# Estimates from a network trained on simulations (not calculations)

According to ML-r²SCAN+rVV10, C14H9BrOS (P21) has a mean electron mass of 6 m_e.